ML estimates for possibly hypothetical materials:

Calculations on amorphous Ta-Zn-Ga-O (cation ratio Ta:Zn:Ga = 36:33:31) with ML-r2SCAN with HSE06's shift (remark: a learned potential made the glass; this method failed a lab check) yield a predicted Tauc gap of 4.55 eV. With ML-r2SCAN with HSE06's shift, we obtain for amorphous Hf58Al42 oxynitride with 40% N (remark: a learned potential made the glass; this method failed a lab check) a predicted Tauc gap of 3.74 eV. With ML-r2SCAN with HSE06's shift, we obtain for amorphous Ta-Bi-Ti-Pb-O (cation ratio Ta:Bi:Ti:Pb = 52:22:18:8) (remark: a learned potential made the glass; this method failed a lab check) a predicted Tauc gap of 4.08 eV. Calculations on amorphous Te-Ge-La-O (cation ratio Te:Ge:La = 69:22:9) with ML-r2SCAN with HSE06's shift (remark: a learned potential made the glass; this method failed a lab check) yield a predicted Tauc gap of 3.77 eV. With ML-r2SCAN with HSE06's shift, we obtain for amorphous indium-germanium-tellurium (60 at.% In, 13 at.% Ge and 27 at.% Te) (remark: a learned potential made the glass; this method failed a lab check) a predicted Tauc gap of 0.28 eV. Calculations on amorphous Ta-Si-O (cation ratio Ta:Si = 52:48) with ML-r2SCAN with HSE06's shift (remark: a learned potential made the glass; this method failed a lab check) yield a predicted Tauc gap of 5.07 eV. Calculations on amorphous WInTe8 with ML-r2SCAN with HSE06's shift (remark: a learned potential made the glass; this method failed a lab check) yield a predicted Tauc gap of 0.72 eV. With ML-r2SCAN with HSE06's shift, we obtain for amorphous P38Al36Si26 oxide (remark: a learned potential made the glass; this method failed a lab check) a predicted Tauc gap of 7.16 eV. With ML-r2SCAN with HSE06's shift, we obtain for amorphous Ge14Se65Te15S6 (remark: a learned potential made the glass; this method failed a lab check) a predicted Tauc gap of 1.34 eV. Calculations on amorphous Si-Sr-Mg-O (cation ratio Si:Sr:Mg = 63:26:11) with ML-r2SCAN with HSE06's shift (remark: a learned potential made the glass; this method failed a lab check) yield a predicted Tauc gap of 6.27 eV. With ML-r2SCAN with HSE06's shift, we obtain for amorphous Si-B-Zr-O (cation ratio Si:B:Zr = 66:17:17) (remark: a learned potential made the glass; this method failed a lab check) a predicted Tauc gap of 6.08 eV. With ML-r2SCAN with HSE06's shift, we obtain for amorphous tungsten-germanium-sulfur (44 at.% W, 7 at.% Ge and 49 at.% S) (remark: a learned potential made the glass; this method failed a lab check) a predicted Tauc gap of 2.28 eV. Calculations on amorphous Y53Hf47 oxynitride with 30% N with ML-r2SCAN with HSE06's shift (remark: a learned potential made the glass; this method failed a lab check) yield a predicted Tauc gap of 3.61 eV. With ML-r2SCAN with HSE06's shift, we obtain for amorphous (Al0.96B0.04)2O3 (remark: a learned potential made the glass; this method failed a lab check) a predicted Tauc gap of 5.59 eV. With ML-r2SCAN with HSE06's shift, we obtain for amorphous Hf-Zr-Al-O (cation ratio Hf:Zr:Al = 58:27:15) (remark: a learned potential made the glass; this method failed a lab check) a predicted Tauc gap of 5.33 eV. With ML-r2SCAN with HSE06's shift, we obtain for amorphous germanium-antimony-sulfur (23 at.% Ge, 35 at.% Sb and 42 at.% S) (remark: a learned potential made the glass; this method failed a lab check) a predicted Tauc gap of 0.68 eV.